Throughout this document, values are a machine-learned model's estimates of what the named functional would produce, not calculations or measurements. Some random noise has been added.

The estimated r2SCAN meta-GGA value of the film-substrate work of separation (including relaxation, with the impurity remaining on the surface where it is more stable) for bixbyite-structured In2O3(110) covered first with S impurities at 9.6e14 cm⁻² and then with Rh(001) (remark: not checked against measurements) is about 0.2 J/m².
Method: estimated r2SCAN meta-GGA; property: relaxed work of separation (cost per unit area of detaching the film, with the impurity on the more favourable face); structure: NiAl(110) on WSi-terminated W5Si3(110) with S at a dose of 1.3e15 cm^-2 trapped beneath the film (remark: not checked against measurements); value: 1.65 J/m².
We report the estimated HSE06 hybrid DFT binding energy of the complex (neutral defects, > 0 is attractive) for substitutional yttrium neighboring interstitial zinc in silicon (Si) as 2.54 eV.
Estimated HSE06 hybrid DFT | a Cu–Fe defect pair (Cu_i–Fe_i) in zinc blende Si0.5Ge0.5 (#216, chemically ordered alloy) | binding energy (neutral defects, isolated defects minus complex) | 0.5 eV
The entry for W at an interstitial site at the Nb3Ge/SiGe(110) interface (remark: an idealized interface) records the estimated r2SCAN meta-GGA interface segregation energy (lowest-energy interface site minus semiconductor bulk site) as -2.3 eV.
As for the vacancy-dopant cluster Ga3CV in diamond-cubic Ge (Fd-3m), the full dissociation energy (cost of separating the cluster into a vacancy and individual dopants, all neutral) with estimated HSE06 hybrid DFT comes out at 1.7 eV.
Note that the estimated r2SCAN meta-GGA segregation energy for PdSi (MnP type) on Si(110) with an interstitial B atom at the interface (remark: an idealized interface) is -2.61 eV.
The estimated r2SCAN meta-GGA result for the segregation energy (energy change on moving the dopant from inside the semiconductor to its most stable interface site) of the N-on-Si substitution at the junction of Ni3Ge and Si(100) (remark: an idealized interface) is -2.2 eV.
Property: interstitial binding energy (relative to the existing neutral cluster and a distant neutral interstitial, positive if bound); system: a dopant-vacancy complex of composition Al3V in silicon-I with an interstitial Pd atom attached; estimated HSE06 hybrid DFT value: 2.5 eV.
The relaxed separation work (lower of the values for leaving the impurity on the film or on the substrate) that estimated r²SCAN+rVV10 assigns to a film of W(110) on CaZrO3(001) with F at 0.25 monolayer coverage at the interface (remark: this method failed a lab check: a work of adhesion's change between two substrates) is 2.0 J/m².
Turning to an antimony–selenium defect pair (Sb_O–Se_O) in bixbyite In₂O₃ (Ia3̄), the estimated HSE06 hybrid DFT complex binding energy (neutral pair from neutral constituents, energy released on pairing) amounts to -0.1 eV.
In the case of the S_Si–O_i complex in zinc-blende SiGe (F-43m, an ordered alloy), the complex binding energy for neutral defects (positive if bound) from estimated HSE06 hybrid DFT is 0.6 eV.
Estimated HSE06 hybrid DFT predicts the total neutral-cluster binding energy for a vacancy decorated with one As and three S on adjacent substitutional sites in α-germanium to be 8.2 eV.
This section concerns a S–H defect pair (S_Ge–H_i) in zinc-blende GeSi (an ordered alloy), whose binding energy (neutral pair from neutral constituents, isolated defects minus complex) in estimated HSE06 hybrid DFT is 2.0 eV.
